Estimates, from a fitted model

Columns: ML-estimated elastic stiffness c_11 [gigapascals]; ML-estimated thermal conductivity [W/m·K]; ML-estimated Debye temperature [kelvins]
Ti$_3$HgP$_6$O$_{22}$: 155 2.6 490
InSe$_3$Tl$_3$: 36.4 0.36 120
Zr0.2Hf0.8C0.91: 490 34 570
Mn3Cr3CoSi3O16: 278 3.8 620
Gd$_3$Si$_2$: 129 2.3 270
GdNb$_2$SiC: 259 16 380
EuMnH$_4$: 97 4.2 360
Al$_{0.8}$Fe$_{0.2}$Co$_{6.12}$W$_{0.88}$: 286 19 460